Surrogate-model predictions for real and hypothetical materials:

ML-r²SCAN+rVV10 run on La₈NbS₂ [C2/m] finished: cohesive energy = 4.95 eV/atom
ML-r2SCAN meta-GGA run on SrCaTa₄Ge₈O₂₈ [P1] finished: cohesive energy = 5.89 eV/atom
ML-r2SCAN meta-GGA run on ZrNi₅ [F4̄3m] finished: cohesive energy = 5.13 eV/atom
ML-r2SCAN meta-GGA run on Ca18Y15Cr8N5 [P3m1] finished: cohesive energy = 3.63 eV/atom
ML-r2SCAN meta-GGA run on TiCo4C5 [P-6m2] finished: cohesive energy = 6.03 eV/atom
ML-r2SCAN meta-GGA run on K₃Na₃Y₂Te₆ [Ccce] finished: cohesive energy = 3.38 eV/atom
ML-r2SCAN meta-GGA run on Hf₃InFeRu₄Pt₃ [R3̄m] finished: cohesive energy = 6.37 eV/atom
ML-r2SCAN meta-GGA run on Zr3Ni5 [Cmcm] finished: cohesive energy = 5.48 eV/atom